Machine-learning estimates, not calculations

formula & symmetry & system & functional & migration barrier [eV] \\
\hline
YOF & R-3m & vanadium migration by the interstitial mechanism, rhombohedral, charge 0 & ML-r2SCAN & 1.49 \\
ZnO & P63mc & Fe migration by the interstitial mechanism, wurtzite, charge +3 & surrogate r2SCAN & 0.85 \\